Machine-learning estimates, not calculations

estimated HSE06 gives a vacancy left by a missing O atom paired with one Br atom in place of a host O atom at nearest-neighbour distance in monoclinic HfO2 [P21/c] (remark: shallow levels aren't counted) a -2/-3 thermodynamic level below the CBM of 0.04 eV.